# Learned estimates of DFT results for possibly hypothetical materials

Rb4Th2(P2Se6)3 in P-1, N_Se, at the chemical potential limit most favorable to the defect / ML-r2SCAN+rVV10 with HSE06 band edges (remark: further charges may be stable) / defect formation energy at the valence band maximum (q = 0) 1.9 eV
MgY on AlGaN2(000-1) / ML-r2SCAN with HSE06 band edges (remark: this method failed a lab check) / Φ_Bp 2.8 eV